Estimates, from a fitted model

# ML-estimated lattice constant a [Å]; ML-estimated highest phonon frequency [cm⁻¹]; ML-estimated Debye temperature Θ_D [K]; ML-estimated room-temperature thermal conductivity [W/(cm K)]
CoLi2BrO2 (space group Fm-3m) | 5.018 695 331 0.0256
Sr0.5Zr0.5O2 (space group P42/nmc) | 5.497 813 477 0.0258
Au7Cr4Sb6 (space group Im-3m) | 6.52 214 174 0.109
Na2BaCuP2O8 (space group P-3m1) | 6.67 1178 389 0.0240
Ni3CPd (space group Pm-3m) | 3.799 676 341 0.209
La0.6Ba0.4TiO3 (space group Pm-3m) | 3.836 728 494 0.071
AgCe3Sr2F3 (space group R3) | 6.37 220 214 0.0373
HoFe9P3 (space group I4/mmm) | 8.32 439 420 0.055
Nd3In0.75B0.25O (space group Pm-3m) | 4.899 387 256 0.169
In2Si15Se19 (space group R-3c) | 10.65 541 204 0.0139
Fe0.8Mn0.2CoNiCr (space group Fm-3m) | 4.105 290 448 0.188
In2CuSn2 (space group I41/amd) | 5.508 166 203 0.417
Cr2(MnN2)3 (space group R-3c) | 4.729 758 560 0.122
NdRuO4 (space group I41/amd) | 7.71 728 412 0.0378
AsCu13Ge3S16 (space group P-43n) | 6.63 395 320 0.0223
ZnSc2O2.64Se1.36 (space group Fd-3m) | 7.46 545 417 0.0396
Mg0.738Sc0.082Al0.405Si0.775O3 (space group R-3) | 11.89 1032 814 0.0455
In2Y2SrO7 (space group P42/mnm) | 6.081 680 448 0.0253
FeMn4O5 (space group P63mc) | 4.224 515 424 0.0452
SrAg2SiSe4 (space group I-42m) | 7.13 400 183 0.0052
KZnCoF6 (space group P42/mnm) | 6.77 601 349 0.0212
Nb0.94Zr0.06 (space group Im-3m) | 4.027 226 263 0.298
NdNb4Sb12 (space group Im-3) | 8.99 237 282 0.0312
Ag2Se4W (space group P-42m) | 6.47 297 136 0.0145
LuGe2Ir5 (space group I4/mmm) | 6.70 268 262 0.062
GaCoCaO4 (space group P63) | 7.55 754 416 0.0322
LiSrBN2 (space group I4/mmm) | 4.674 1805 404 0.0446
EuCu0.99Ga3Co0.01 (space group I4mm) | 4.277 220 272 0.251
Cd0.88Ba0.12PbO3 (space group R-3c) | 7.46 595 315 0.0251
Rh2Al2Ca (space group I4/mmm) | 4.925 374 333 0.397
CoLuTeO6 (space group P-3) | 4.896 750 440 0.0454
La2Si4Ag3O12F (space group P63/mmc) | 7.95 1065 364 0.0121